Estimates from a network trained on simulations for real and hypothetical materials.

Ba-Au-Ga compound BaAuGa2 [Cmcm], (010)-oriented surface by ML-DFT-r2SCAN -> surface energy 0.58 J/m2
Nb-Rh-Zn compound Nb2Rh4Zn3 [C2/m], Rh–Zn antisite pair, charge: 0 by ML-DFT-r2SCAN -> energy to exchange two nearby atoms 0.45 eV
amorphous Zr43Ge38Ta19 oxide by ML-DFT-r2SCAN (remark: a learned potential made the glass) -> static dielectric constant 14.7
technetium iron silicide (Tc2Fe3Si) [I41/amd] by ML-DFT-r2SCAN -> shear modulus 87 GPa
MoSeS (molybdenum sulfide selenide) [P-3m1], S-on-Mo antisite defect by ML-r²SCAN+rVV10 with HSE06 band edges (remark: further charges may be stable) -> transition level above valence band (0/-1) 0.68 eV
manganese platinum nitride (Mn5PtN4) [Immm], neutral N vacancy, N-rich by ML-DFT-r2SCAN -> defect formation energy 0.70 eV
CdS(100) (F-43m) with a Si3N4(10-10) (P63/m) overlayer by ML-r²SCAN+rVV10 with HSE06 band edges -> valence offset (film less substrate) -0.47 eV
Ba-Ir-Ga compound Ba6IrGa [Pm] by ML-DFT-r2SCAN -> plasma frequency 1.26 eV
GaO(OH) (gallium oxyhydroxide) [R3m] by ML-DFT-r2SCAN -> static permittivity 8.6
thallium yttrium sulfide (TlYS2) [R-3m] by ML-r²SCAN+rVV10 -> mean lattice thermal conductivity with one isotope of each element at 300 K by the Boltzmann equation in r2SCAN 2.12 W/(m K)
a-SiO2/a-HfO2 (oxide layer: 75% Sc + 25% Sm) by ML-DFT-r2SCAN (remark: a learned potential made the glass; this method failed a lab check; the HfO2 is largely crystalline) -> threshold shift -0.225 V
Y-Mg-Nb compound YMg2Nb [Cmcm] by ML-DFT-r2SCAN -> estimated band gap 0.00 eV
β-Ga2O3(001) with a Mg2Y overlayer by ML-DFT-r2SCAN -> interface energy -5.23 J/m²
I3 N1 Y2 [C2/m] by ML-r²SCAN+rVV10 -> mean electron mass 1.00 m_e
CaMgSi [Pnma], Si vacancy by ML-r²SCAN with HSE06 band edges (remark: further charges may be stable) -> transition level above valence band (+1/0) 0.26 eV
6H-SiC(000-1) with a Co overlayer by ML-DFT-r2SCAN -> interface energy 2.51 J/m²
strontium ruthenium telluride (SrRu2Te5) [P21/c] by ML-r²SCAN+rVV10 -> bulk modulus 65 GPa
LaScO3(100) with a Ba(110) overlayer by ML-r²SCAN+rVV10 with HSE06 band edges -> electron barrier 1.26 eV
Ir(001) on Sr-ended SrHfO3(010) (orthorhombic perovskite structure) by ML-r²SCAN+rVV10 with HSE06 band edges -> electron barrier 2.62 eV
CuGa2 on c-BN(110) by ML-DFT-r2SCAN -> interface energy 3.52 J/m²
C (carbon) [Fd-3m], interstitial Zn atom by ML-r²SCAN with HSE06 band edges (remark: further charges may be stable) -> transition level above valence band (+1/0) 3.24 eV
Pd(100)/1L GeS junction by ML-r²SCAN+rVV10 -> unrelaxed work of separation 2.96 J/m²
AgInS2(101) (I-42d) with a PrN(100) (Fm-3m) overlayer by ML-r²SCAN+rVV10 with HSE06 band edges (remark: 4f levels left out) -> valence offset (film less substrate) 0.83 eV
Br2 K1 O4 Sb3 [Amm2] by ML-DFT-r2SCAN -> bulk modulus 38.3 GPa